Neural-network predictions:

monoclinic C₁₀H₁₉Br₂Bi₃ (P2₁) by ML-r2SCAN+rVV10 -> valence-band hole effective mass 3.5 m₀